Within ML-r2SCAN+U, the (010) facet of Ag3 Nb1 Ni1 O5 (Pc) (from the bulk band edges) is found to have an ionization potential (IP) of 5.66 eV.

Within ML-r2SCAN, the (11$\bar{2}$) facet of As1 La3 O1 Se2 (C2/m) (from the bulk band edges) is found to have an ionization potential (IP) of 4.28 eV.

Within ML-r2SCAN, the (110) facet of As2 Ge1 Mg1 (I$\bar{4}$2d) (from the bulk band edges) is found to have an ionization potential (IP) of 5.15 eV.

The (11-1) surface of Mg3TiZn4B2O12 (P2/c) (from the bulk band edges) was studied in ML-r2SCAN, where its ionization potential (IP) equals 6.22 eV.

The (10$\bar{1}$1) facet of Al1 Li1 O2 (P6$_{3}$/mmc) (from the bulk band edges) was studied in ML-HSE06, where its ionization potential (IP) equals 6.70 eV.

The (10$\bar{1}$0) facet of Cd1 Cl2 (P$\bar{3}$m1) (from the bulk band edges) was studied in ML-HSE06, where its ionization potential (IP) equals 8.93 eV.

The (100) facet of In1 O3 Tb1 (Pnma) (from the bulk band edges) was studied in ML-r2SCAN+U (remark: 4f levels left out), where its ionization potential (IP) equals 6.35 eV.

The (221) facet of antiperovskite Na$_{3}$OCl (from the bulk band edges) was studied in ML-r2SCAN, where its ionization potential (IP) equals 3.98 eV.

Within ML-r2SCAN+rVV10, the (10$\bar{2}$) facet of Cd3 H12 N14 P20 S6 (P$\bar{1}$) (from the bulk band edges) is found to have an ionization potential (IP) of 5.79 eV.

The (10$\bar{1}$0) facet of C1 Cu1 N1 O1 (P6$_{3}$mc) (from the bulk band edges) was studied in ML-HSE06, where its ionization potential (IP) equals 5.70 eV.

The (111) facet of Ca2 S4 Si1 (Fddd) (from the bulk band edges) was studied in ML-HSE06, where its ionization potential (IP) equals 5.56 eV.

Within ML-HSE06, the (001) facet of Na$_{6}$(PO$_{4}$)$_{2}$·H$_{2}$O (C2/c) (from the bulk band edges) is found to have an ionization potential (IP) of 6.48 eV.

Within ML-HSE06, the (100) surface of CoAsTe (P213) (from the bulk band edges) is found to have an ionization potential (IP) of 5.27 eV.

The (010) facet of Na2 O7 Te1 W1 (Ama2) (from the bulk band edges) was studied in ML-r2SCAN, where its ionization potential (IP) equals 6.31 eV.

Within ML-HSE06, the (102) facet of Ag2 Cd1 S4 Si1 (I$\bar{4}$2m) (from the bulk band edges) is found to have an ionization potential (IP) of 6.40 eV.

Within ML-r2SCAN, the (01-1) surface of C18H12N6 (P-1) (from the bulk band edges) is found to have an ionization potential (IP) of 5.96 eV.

The (100) facet of As2 Be1 Mn2 (P4$_{2}$/nmc) (from the bulk band edges) was studied in ML-r2SCAN, where its ionization potential (IP) equals 4.70 eV.

Within ML-r2SCAN, the (001) surface of Sc3CuO6 (P2/m) (from the bulk band edges) is found to have an ionization potential (IP) of 6.75 eV.

Within ML-r2SCAN, the (011) facet of B5 Gd1 Mg1 O10 (P2$_{1}$/c) (from the bulk band edges) is found to have an ionization potential (IP) of 7.38 eV.

The (13$\bar{4}$4) facet of Co1 Ge1 O3 (R$\bar{3}$) (from the bulk band edges) was studied in ML-HSE06, where its ionization potential (IP) equals 7.53 eV.

Within ML-r2SCAN+rVV10, the (011) facet of Cl3 Rb1 Sn1 (P2$_{1}$/c) (from the bulk band edges) is found to have an ionization potential (IP) of 5.93 eV.

The (3$\bar{1}$$\bar{2}$1) facet of B2 Ba1 S4 (R$\bar{3}$) (from the bulk band edges) was studied in ML-HSE06, where its ionization potential (IP) equals 7.03 eV.

Within ML-HSE06, the (001) facet of Hf1 Ra1 Te3 (Pnma) (from the bulk band edges) is found to have an ionization potential (IP) of 4.90 eV.

The (011) facet of Ba1 Sn4 Te5 (Immm) (from the bulk band edges) was studied in ML-HSE06, where its ionization potential (IP) equals 4.21 eV.